Sr2InBiAs (space group P21/m) was studied in ML-r²SCAN+rVV10, where its DOS at the Fermi level equals 0.30 per eV per atom. rhombohedral RhPd₃Te₆ (space group R3, no. 146) was studied in ML-DFT-r2SCAN, where its DOS at the Fermi level equals 0.56 per eV per atom. hexagonal Ni₇Pt₂ (space group P6̄2m, no. 189) was studied in ML-DFT-r2SCAN, where its DOS at the Fermi level equals 1.2 per eV per atom. Within ML-DFT-r2SCAN, orthorhombic TiCdSiS₄ (space group Imma, no. 74) is found to have a DOS at the Fermi level of 0.17 per eV per atom. hexagonal beryllium polonide (space group P6₃/mmc, no. 194) was studied in ML-DFT-r2SCAN, where its DOS at the Fermi level equals 0.19 per eV per atom. orthorhombic Au₃Ca₂Si (space group Pmm2, no. 25) was studied in ML-DFT-r2SCAN, where its DOS at the Fermi level equals 0.36 per eV per atom. Within ML-DFT-r2SCAN, monoclinic Ni₄Zn₂Y₃ (space group C2/m, no. 12) is found to have a DOS at the Fermi level of 0.65 per eV per atom. Within ML-r²SCAN+rVV10, orthorhombic WAuPtTe₃ (space group Cmcm, no. 63) is found to have a DOS at the Fermi level of 0.44 per eV per atom. Within ML-DFT-r2SCAN, orthorhombic Ag₅ScLa₆ (space group Cmmm, no. 65) is found to have a DOS at the Fermi level of 0.9 per eV per atom. tetragonal SnRh₅Er₂B₂ (space group P4/mbm, no. 127) was studied in ML-DFT-r2SCAN, where its DOS at the Fermi level equals 0.23 per eV per atom. tetragonal Sc₃AlNi₄Hf₂ (space group P4̄m2, no. 115) was studied in ML-DFT-r2SCAN, where its DOS at the Fermi level equals 0.70 per eV per atom. Within ML-DFT-r2SCAN, trigonal GaInNi₄La₂ (space group P3̄m1, no. 164) is found to have a DOS at the Fermi level of 0.68 per eV per atom. orthorhombic Ag₅Ge (space group Cmmm, no. 65) was studied in ML-DFT-r2SCAN, where its DOS at the Fermi level equals 0.29 per eV per atom. LaCuPt2 (space group Cmcm) was studied in ML-DFT-r2SCAN, where its DOS at the Fermi level equals 0.33 per eV per atom. Within ML-DFT-r2SCAN, NbPt8Ti2 (space group C2/m) is found to have a DOS at the Fermi level of 0.58 per eV per atom. Within ML-DFT-r2SCAN, tetragonal Sn₂In₄PtSr₂ (space group I4/mmm, no. 139) is found to have a DOS at the Fermi level of 0.33 per eV per atom. tetragonal SnRh₂Ca₅ (space group I4/mcm, no. 140) was studied in ML-DFT-r2SCAN, where its DOS at the Fermi level equals 0.44 per eV per atom. Within ML-r²SCAN+U, Sr3Yb2TiO9 (space group P4/mmm) is found to have a DOS at the Fermi level of 0.36 per eV per atom. Within ML-DFT-r2SCAN, La3AuGe3 (space group Imm2) is found to have a DOS at the Fermi level of 0.46 per eV per atom. Within ML-DFT-r2SCAN, tetragonal Rh₂BaGeSi (space group I4mm, no. 107) is found to have a DOS at the Fermi level of 0.24 per eV per atom. tetragonal AuPd₆W (space group P4/mmm, no. 123) was studied in ML-DFT-r2SCAN, where its DOS at the Fermi level equals 0.33 per eV per atom. tetragonal Ni₂Nb₂Ca₃As₆N (space group I4/mmm, no. 139) was studied in ML-DFT-r2SCAN, where its DOS at the Fermi level equals 0.32 per eV per atom. Within ML-DFT-r2SCAN, tetragonal Cu₂₅Ca₃Sr₂P₁₀ (space group P4₂/mmc, no. 131) is found to have a DOS at the Fermi level of 0.17 per eV per atom. Within ML-DFT-r2SCAN, Pt13Ag3 (space group P-6m2) is found to have a DOS at the Fermi level of 1.1 per eV per atom. Within ML-DFT-r2SCAN, tetragonal YSrB₁₂ (space group P4/mmm, no. 123) is found to have a DOS at the Fermi level of 0.067 per eV per atom. Yb2Mg2Rh4B (space group I4/mmm) was studied in ML-DFT-r2SCAN, where its DOS at the Fermi level equals 1.0 per eV per atom. Within ML-DFT-r2SCAN, A15 BiNb₃ is found to have a DOS at the Fermi level of 0.32 per eV per atom. Within ML-DFT-r2SCAN, tetragonal Au₃₃Ir₃Sn₅YCa₃ (space group P4/mmm, no. 123) is found to have a DOS at the Fermi level of 0.35 per eV per atom. Within ML-r²SCAN+rVV10, monoclinic ErBa₈N₂ (space group C2/m, no. 12) is found to have a DOS at the Fermi level of 0.64 per eV per atom. monoclinic Ga₃NiZr₂ (space group Cm, no. 8) was studied in ML-DFT-r2SCAN, where its DOS at the Fermi level equals 0.46 per eV per atom. Ru12Sn3As (space group Pmmm) was studied in ML-DFT-r2SCAN, where its DOS at the Fermi level equals 0.9 per eV per atom. Within ML-DFT-r2SCAN, trigonal Au₆Sc₅Y (space group P3̄m1, no. 164) is found to have a DOS at the Fermi level of 0.57 per eV per atom.